Estimates, from a fitted model

# ML-estimated bulk modulus [GPa]; ML-estimated Debye temperature [K]
K0.94Na1.06MgC2O6: 57, 480
Y2Ru4Se2S7: 100, 304
S6Se13Tl7: 20.0, 133
EuRu4As12: 127, 337
LaCo1.9404Rh0.0396As2: 87, 320
Ru7Sb3: 204, 305
Sr6Tb2Ir3O15: 139, 341
Ca2Nb2InCoO10: 151, 479
ZnSi2: 80, 452
HfCCdTi: 132, 360
MnCuSb0.97Ni0.03: 62, 263
NaInF4: 63, 352
zirconium monogermanide: 130, 416
Ni0.8Co0.2Sb2.92: 90, 257
AlPd3: 173, 325
SrCr2Zr2O8: 171, 578